A fitted model's guesses for real and hypothetical materials (not simulated directly).

compound & space group & method & mean electron effective mass [m_e] \\
\hline
Cl6KRbTh & P-31c & ML-r2SCAN+rVV10 & 40 \\